Surrogate-model predictions for possibly hypothetical materials (not simulated directly).

| Crystal | Space group | Functional | Electronic polarisability [Å³ per formula unit] |
|---|---|---|---|
| In4Ge3O12 | P-1 | ML-DFT-r2SCAN | 27.8 |